Estimated by a model fitted to DFT

{"compound": "w-aluminium nitride", "system": "defect pair of a silicon dopant on a nitrogen site and an aluminum interstitial", "method": "ML-HSE06", "remark": "shallow levels aren't counted", "(4+/3+) thermodynamic transition level above the valence band edge [eV]": 0.67}
{"compound": "monoclinic HfO2", "space_group": "P21/c", "system": "W on Hf's site next to interstitial Cr", "method": "ML-predicted HSE06", "binding energy of the complex for W_Hf^2+ + Cr_i^2+ → (W_Hf–Cr_i)^4+ (isolated defects minus complex) [eV]": -0.55}
{"compound": "monoclinic indium gallium zinc oxide (InGaZnO4)", "space_group": "P2/m, #10", "system": "defect pair of an iron dopant on a gallium site and a silicon dopant on a gallium site, ordered mixed crystal", "method": "surrogate HSE06", "remark": "shallow levels aren't counted", "(+/0) thermodynamic transition level above the valence band edge [eV]": 2.33}
{"compound": "wurtzite zinc monoxide", "space_group": "P63mc, #186", "system": "defect pair of a carbon dopant on an oxygen site and a sodium dopant on a zinc site", "method": "ML-estimated HSE06", "binding energy of the complex for C_O^4+ + Na_Zn^- + 2 h⁺ → (C_O–Na_Zn)^5+ (isolated defects minus complex) [eV]": 4}
{"compound": "ZB indium monophosphide", "system": "defect pair of an arsenic dopant on an indium site and a carbon dopant on a phosphorus site", "method": "ML-estimated HSE06", "remark": "shallow levels aren't counted", "(0/-) thermodynamic transition level above the valence band edge [eV]": 1.21}
{"compound": "hexagonal boron nitride", "system": "defect pair of a missing nitrogen atom and the iron interstitial", "method": "ML-estimated HSE06", "binding energy of the complex for V_N^0 + Fe_i^0 → (V_N–Fe_i)^0 (isolated defects minus complex) [eV]": 3.38}
{"compound": "CuAu-I ordered In0.5Ga0.5As", "space_group": "P-4m2, #115", "system": "defect pair of a manganese dopant on a gallium site and a missing gallium atom, ordered mixed crystal", "method": "ML-HSE06", "binding energy of the complex for EF at the VBM (isolated defects minus complex) [eV]": 0.24}
{"compound": "hexagonal carborundum (SiC)", "space_group": "P63mc, #186", "system": "chlorine–vacancy pair moving on the carbon sublattice, 4H, triply positive", "method": "surrogate r2SCAN", "migration barrier [eV]": 4.56}
{"compound": "ZrO2", "space_group": "P42/nmc", "system": "Sn migration by the interstitial mechanism, tetragonal, charge 0", "method": "ML-predicted r2SCAN", "migration barrier [eV]": 1.27}
{"compound": "cassiterite (tin(IV) oxide)", "system": "defect pair of a missing tin atom and the chlorine interstitial", "method": "surrogate HSE06", "remark": "shallow levels aren't counted", "(-/2-) thermodynamic transition level above the valence band edge [eV]": 2.04}
{"compound": "zinc-blende Si0.5Ge0.5", "space_group": "F-43m, #216", "system": "defect pair of an arsenic dopant on a germanium site and a carbon dopant on a silicon site, ordered mixed crystal", "method": "ML-predicted HSE06", "binding energy of the complex for As_Ge^+ + C_Si^0 + 2 e⁻ → (As_Ge–C_Si)^- (isolated defects minus complex) [eV]": 0.19}
{"compound": "diamond cubic elemental silicon", "space_group": "Fd-3m, #227", "system": "defect pair of the cobalt interstitial and the nitrogen interstitial", "method": "surrogate HSE06", "binding energy of the complex for Co_i^+ + N_i^0 → (Co_i–N_i)^+ (isolated defects minus complex) [eV]": 0.89}
{"compound": "Al2O3", "space_group": "R-3c", "system": "Br migration by the vacancy mechanism, corundum, on O's site, paired with a vacancy of O, charge +3", "method": "ML-predicted r2SCAN", "migration barrier [eV]": 2.36}
{"compound": "hexagonal beryllium monoxide (BeO)", "space_group": "P63mc, #186", "system": "phosphorus interstitial migration, wurtzite, singly negative", "method": "estimated HSE06", "migration barrier [eV]": 1.5}
{"compound": "cubic diamond (carbon)", "system": "defect pair of the chromium interstitial and the potassium interstitial", "method": "estimated HSE06", "remark": "shallow levels aren't counted", "(+/0) thermodynamic transition level above the valence band edge [eV]": 3.52}
{"compound": "cubic calcium difluoride", "system": "defect pair of a phosphorus dopant on a fluorine site and a missing calcium atom", "method": "ML-predicted HSE06", "remark": "shallow levels aren't counted", "(3-/4-) thermodynamic transition level above the valence band edge [eV]": 6.65}
{"compound": "bixbyite diindium trioxide", "system": "defect pair of a boron dopant on an indium site and a hafnium dopant on an indium site", "method": "ML-HSE06", "remark": "shallow levels aren't counted", "(2+/+) thermodynamic transition level above the valence band edge [eV]": 0.41}
{"compound": "zinc-blende GaAs", "space_group": "F-43m", "system": "Ca on Ga's site next to a vacancy of Ga", "method": "estimated HSE06", "binding energy of the complex for EF at the CBM (isolated defects minus complex) [eV]": -0.58}
{"compound": "β-trisilicon tetranitride", "system": "defect pair of an oxygen dopant on a nitrogen site and the beryllium interstitial", "method": "ML-estimated HSE06", "remark": "shallow levels aren't counted", "(3+/+) thermodynamic transition level above the valence band edge [eV]": 1.67}
{"compound": "monoclinic gallium sesquioxide", "system": "defect pair of a manganese dopant on a gallium site and a zinc dopant on a gallium site", "method": "surrogate HSE06", "binding energy of the complex for Mn_Ga^+ + Zn_Ga^0 → (Mn_Ga–Zn_Ga)^+ (isolated defects minus complex) [eV]": 0.63}
{"compound": "rhombohedral perovskite lanthanum aluminium oxide", "system": "defect pair of an iron dopant on an aluminum site and a magnesium dopant on a lanthanum site", "method": "ML-HSE06", "remark": "shallow levels aren't counted", "(2+/+) thermodynamic transition level above the valence band edge [eV]": 0.22}
{"compound": "hexagonal moly disulfide (MoS2)", "space_group": "P63/mmc, #194", "system": "oxygen interstitial migration, bulk 2H, net charge 0", "method": "surrogate r2SCAN", "migration barrier [eV]": 1.28}
{"compound": "2H-tungsten(IV) sulfide", "system": "defect pair of a molybdenum dopant on a tungsten site and the iron interstitial", "method": "ML-predicted HSE06", "remark": "shallow levels aren't counted", "(2+/+) thermodynamic transition level above the valence band edge [eV]": 0.28}
{"compound": "tetragonal zirconium(IV) silicate (ZrSiO4)", "space_group": "I41/amd, #141", "system": "defect pair of a hafnium dopant on a zirconium site and a manganese dopant on a silicon site", "method": "ML-predicted HSE06", "binding energy of the complex for Hf_Zr^0 + Mn_Si^- → (Hf_Zr–Mn_Si)^- (isolated defects minus complex) [eV]": 0.27}